Machine-learning estimates, not calculations

* beta-Ga2O3 in C2/m, nearest-neighbor pair of sodium on the gallium site and an Ag_Ga substitution: ML-predicted HSE06 (remark: shallow levels aren't counted) position of the -1/-2 level above the VBM 1.6 eV
* wurtzite AlN, H at an interstitial site as a nearest neighbour of interstitial C: ML-HSE06 (remark: shallow levels aren't counted) 0/-1 level below the conduction band minimum 2.29 eV
* 4H-SiC, As on C's site next to P on C's site: ML-HSE06 binding energy (positive if they attract) (As_C(+1) + P_C(+1) → As_C–P_C(+2)) -0.5 eV
* monoclinic HfO2, single Be interstitial directly beside Ca at a site normally held by Hf: ML-predicted HSE06 (remark: shallow levels aren't counted) (0/-2) level measured from the valence band maximum 4.9 eV
* ZrO2, -3 state of vacancy-mediated Ta_Zr (V_Zr partner), tetragonal: surrogate HSE06 migration energy 3.36 eV
* wurtzite GaN, 1NN complex of Ga on the N sublattice with Hf substituting for Ga: ML-predicted HSE06 (remark: shallow levels aren't counted) 0/-1 thermodynamic level (from VBM) 2.4 eV
* Al2O3 in R-3c, migration of interstitial Sb, corundum, charge 0: estimated r2SCAN rate-limiting migration barrier 1.53 eV